These calculated values have been blurred a little, so none is exact

formula	case	method	remark	(0/+) thermodynamic transition level above the valence band edge [eV]
monoclinic hafnium oxide	defect pair of a Sr atom occupying a Hf lattice site and an Al atom occupying a Hf lattice site	approximate HSE06	the host may rearrange around Al_Hf–Sr_Hf(+1); a lower state of Al_Hf–Sr_Hf(+1) may be missing; the host may rearrange around Al_Hf–Sr_Hf(0)	-0.4